Surrogate-model predictions

I4₁/a CaMoO₄(001)/Fm3̄m MgS(100) interface by ML-predicted r2SCAN+rVV10 -> W_sep 1 J/m²
Pm3̄m Sc₃InN(100)/P4₃2₁2 ZnP₂(001) interface by ML-predicted r2SCAN+rVV10 (remark: this method failed a lab check: work of separation) -> W_sep 1.7 J/m²